| crystal | symmetry | theory | remark | result |
|---|---|---|---|---|
| AuGa on CdS(0001) | - | ML-r²SCAN with HSE06 band edges | this method failed a lab check | electron injection barrier 0.30 eV |
| NaRb2MoO5 | I4/mcm | ML-r²SCAN+U | - | modulus of elasticity in shear 14.9 GPa |